# ML estimates for possibly hypothetical materials (not simulated directly)

V2Cr2Co3Bi6O22 (Pm) was studied in ML-hybrid DFT (HSE06), where its electronic dielectric constant equals 6.09.
ordered GaSe0.75S0.25 (Cm) was studied in ML-DFT (r2SCAN), where its optical dielectric constant calculated with r2SCAN equals 6.61.
AlSnO(BiO3) (Pnma) was studied in ML-hybrid DFT (HSE06), where its electronic dielectric constant equals 5.37.
Within ML-hybrid DFT (HSE06), silver yttrium molybdate (I-4) is found to have an electronic dielectric constant of 4.37.
Within ML-DFT (r2SCAN), V2WO8 (P-3m1) is found to have an electronic dielectric constant of 5.16.
KPS2 (C2/c) was studied in ML-r2SCAN and r2SCAN+rVV10, where its electronic dielectric constant equals 3.78.
Lu2Fe4O9 (Pc) was studied in ML-DFT (r2SCAN), where its optical dielectric constant calculated with r2SCAN equals 5.92.
B2N2Se (P2) was studied in ML-DFT (r2SCAN), where its optical dielectric constant calculated with r2SCAN equals 5.02.
Within ML-hybrid DFT (HSE06), yttrium indium oxide (R-3c) is found to have an electronic dielectric constant of 3.88.
Within ML-hybrid DFT (HSE06), BaCaZnF6 (P-31c) is found to have an electronic dielectric constant of 2.02.
Within ML-hybrid DFT (HSE06), Zn3Ti2O7 (Cmc2_1) is found to have an electronic dielectric constant of 5.14.
Within ML-r2SCAN+U and HSE06, Sr2Sn3O8 (C2/m) is found to have an electronic dielectric constant of 3.30.
OsSi15B8P8 (Pna2_1) was studied in ML-DFT (r2SCAN), where its electronic dielectric constant equals 12.3.
TaSbF10 (P-1) was studied in ML-r2SCAN and r2SCAN+rVV10, where its electronic dielectric constant equals 2.16.
Within ML-DFT (r2SCAN), ZnInGaTeS3 (P2/m) is found to have an optical dielectric constant calculated with r2SCAN of 6.13.
Within ML-DFT (r2SCAN), BiGaGeO5 (P2/m) is found to have an optical dielectric constant calculated with r2SCAN of 4.56.